Output of a DFT surrogate for known or invented materials (not calculations):

ML-r²SCAN+U shifted to the HSE06 gap run on FeVWO6 [P21] finished: onset of direct absorption at 10 per μm = 2.30 eV
ML-HSE06 + SOC run on In₀.₁₂₅Ga₀.₈₇₅As₀.₂₅Sb₀.₇₅/In₀.₁₈₇₅Ga₀.₈₁₂₅As₀.₈₇₅Sb₀.₁₂₅ heterojunction, pseudomorphic on InAs(110) finished: estimated first layer's gap = 0.335 eV